Estimated by a model fitted to DFT

Task: estimate the ML-predicted HSE06 result for the Ni_i defect immediately neighbouring W occupying one Ga site in beta-Ga2O3 (space group C2/m) (remark: shallow levels aren't counted).
Answer: transition level above valence band (+4/+3) 1.68 eV

Task: estimate the surrogate HSE06 result for the O_i defect directly beside a single Si atom replacing Zr in Hf0.5Zr0.5O2 in hafnia's polar orthorhombic form, with Hf and Zr in alternate (001) planes (remark: shallow levels aren't counted).
Answer: ε(+2/+1) above the valence band maximum 1.08 eV

Task: estimate the ML-estimated HSE06 result for interstitial C next to interstitial H in m-HfO2 (remark: shallow levels aren't counted).
Answer: ε(-1/-3) above the valence band maximum 4.79 eV

Task: estimate the ML-estimated HSE06 result for an extra, interstitial Ni atom beside Na in place of one Sn atom in rutile SnO2 (remark: shallow levels aren't counted).
Answer: transition level above valence band (0/-1) 1.24 eV